formula; symmetry; system; functional; remark; result
melt-quenched amorphous SnO2–SiO2–Ga2O3 (51.1 mol% SnO2, 42.6 mol% SiO2, 6.4 mol% Ga2O3); -; -; ML-r2SCAN+rVV10; a learned potential made the glass; E-modulus 87 GPa
Ti5C4N; P-4; -; ML-DFT (r2SCAN); -; estimated electronic band gap 0.00 eV
CsLi3As2O5; Cm; -; ML-DFT (r2SCAN); -; hole mass 3.2 m₀
Y18Co8Ga4GeSi; P4/mmm; Va_Y^× center, Y-rich growth conditions; ML-DFT (r2SCAN); -; E_f 1.13 eV
amorphous Y0.6Dy0.4O1.5 on 4H-SiC; -; -; ML-r2SCAN with hybrid band edges; "a learned potential made the glass; this method failed a lab check; 4f levels left out"; CBO (insulator relative to the semiconductor) -0.18 eV
monolayer BiOBr on Cd(0001); -; -; ML-r2SCAN+rVV10 with HSE06 band edges; this method failed a lab check; n-type Schottky barrier height -0.45 eV
SiO2/HfO2 (amorphous, oxide dipole layer with Ce/Eu = 75/25); -; -; ML-DFT (r2SCAN); "a learned potential made the glass; this method failed a lab check; the HfO2 is largely crystalline"; Vth change -0.465 V
CoAl(110)/IrO2(110) (rutile type) stack; -; -; ML-r2SCAN+rVV10; this method failed a lab check; work of interfacial separation per unit area 3.05 J m⁻²
NiRh4Pt7; P-3m1; (0001) surface; ML-DFT (r2SCAN); -; specific surface energy 1.37 J m⁻²
HgSb4Te7; P-3m1; -; ML-r2SCAN+rVV10; -; modulus of elasticity in shear 18.7 GPa
amorphous Sn50As27Zn23 oxide; -; -; ML-DFT (r2SCAN); a learned potential made the glass; low-frequency dielectric constant 13.0
Ag4Hf6O19; I23; -; ML-DFT (r2SCAN); -; plasma frequency ω_p 0.69 eV
BaLaAuTe2S; Cmcm; -; ML-hybrid DFT (HSE06); -; ε_∞ 7.72
U6V3Ni26B4C; P-3m1; -; ML-hybrid DFT (HSE06); -; estimated electronic band gap 0.00 eV
ZrIr2 on Si(110), with segregated In; -; -; ML-DFT (r2SCAN); -; interface energy E_int 0.11 J m⁻²
melt-quenched amorphous Ge17Si27As16S40 (at.%); -; -; an ML model of a learned potential; -; density 2.73 g/cm^3
SnCoO3; R3; -; ML-r2SCAN+U; -; hole mass 7.3 m₀
TaRuRhZn; F-43m; -; ML-DFT (r2SCAN); -; modulus of elasticity in shear 115 GPa
Ca13Mg2; P-1; -; ML-DFT (r2SCAN); -; plasma frequency ω_p 3.07 eV
film of cubic Gd2O3(110) on monoclinic InTaO4(010); -; -; ML-r2SCAN+rVV10 with HSE06 band edges; 4f levels left out; E_v(film) - E_v(substrate) 0.55 eV
Cd4Se3S; Pmn21; S_Cd center, under the most favorable growth conditions for the defect; ML-r2SCAN+rVV10 with HSE06 band edges; further charges may be stable; defect formation energy at mid-gap 2.14 eV
Dy3NiPd; C2/m; (130) surface; ML-DFT (r2SCAN); -; specific surface energy 1.10 J m⁻²
ZnO(10-10) with an YIr overlayer; -; -; ML-r2SCAN with HSE06 band edges; this method failed a lab check; n-type Schottky barrier height -0.25 eV
SrPdIn; P-62m; (11-20) surface; ML-DFT (r2SCAN); -; work function φ 3.06 eV